Rough figures, taken from calculations and perturbed at random.

Within the approximate HSE06 approximation, the binding energy (positive if they attract) (between neutral defects) for Mg on Al's site next to N on O's site in rhombohedral LaAlO3 (R-3c) (remark: Mg_Al–N_O(0) is lower with its parts further apart) takes the value 1.06 eV.
With approximate HSE06, the binding energy (positive if they attract) (between neutral defects) for the carbon–zinc complex (C_P–Zn_In) in ZB indium(III) phosphide is -0.1 eV.
For the barium–fluorine complex (Ba_Hf–F_O) in monoclinic hafnium dioxide (P21/c, #14) (remark: the host may rearrange around Ba_Hf(0)), the binding energy (positive if they attract) (between neutral defects) expected from approximate HSE06 is about 5.0 eV.
The short answer is that the approximate HSE06 binding energy (positive if they attract) (between neutral defects) for the boron–titanium complex (B_Mg–Ti_Mg) in B1 magnesia (remark: B_Mg–Ti_Mg can rearrange into a lower defect) is -0.02 eV.
Our approximate HSE06 estimate of the binding energy (positive if they attract) (between neutral defects) for the germanium–zinc complex (Ge_Al–Zn_Al) in w-aluminium nitride is about 5.1 eV.
The binding energy (positive if they attract) (between neutral defects) for C on Ga's site next to Ge on Ga's site in wurtzite GaN (P63mc), according to approximate HSE06, is about 0.3 eV.
For the binding energy (positive if they attract) (between neutral defects) of Al on Zn's site next to Al on Zn's site in zinc-blende ZnS (F-43m), approximate HSE06 yields 0.21 eV.
With approximate HSE06, the binding energy (positive if they attract) (between neutral defects) for interstitial H next to interstitial H in MgO (Fm-3m) is about 3.89 eV.
According to approximate HSE06, the binding energy (positive if they attract) (between neutral defects) for B on C's site next to B on Si's site in 3C-SiC (F-43m) equals 1.7 eV.
What does approximate HSE06 give for the binding energy (positive if they attract) (between neutral defects) of the bismuth–germanium complex (Bi_Si–Ge_Si) in diamond cubic elemental silicon? about -0.13 eV.
For the nitrogen–silicon complex (N_O–Si_Ge) in tetragonal germanium oxide, approximate HSE06 gives the binding energy (positive if they attract) (between neutral defects) as -0.2 eV.
The approximate HSE06 number for the binding energy (positive if they attract) (between neutral defects) of the aluminum–chlorine complex (Al_Zr–Cl_O) in monoclinic zirconium oxide (P21/c, #14) is about 5.91 eV.
Approximate HSE06 | the barium–zirconium complex (Ba_Hf–Zr_Hf) in monoclinic hafnium dioxide (remark: the host may rearrange around Ba_Hf–Zr_Hf(0); the host may rearrange around Ba_Hf(0)) | binding energy (positive if they attract) (between neutral defects) | about 0.55 eV
Estimated binding energy (positive if they attract) (between neutral defects) for the hydrogen–hydrogen complex (H_i–H_i) in germanium-I (approximate HSE06): 2.33 eV.
